# Surrogate-model predictions for real and hypothetical materials (not first-principles results)

* Sc6SiN4 (space group I4/mmm): ML-DFT (r2SCAN) free-carrier plasma frequency 3.17 eV
* Sr3Mg2Sc3Zn4 (space group P4/mmm): ML-DFT (r2SCAN) free-carrier plasma frequency 3.25 eV